Crystal & Space group & Method & Remark & Top optical phonon [cm-1] \\
\hline
HfOSe & C2 & ML-r2SCAN+rVV10 & without LO-TO splitting & 630 \\
Mg2CaMoO6 & R3 & ML-DFT-r2SCAN & without LO-TO splitting & 794 \\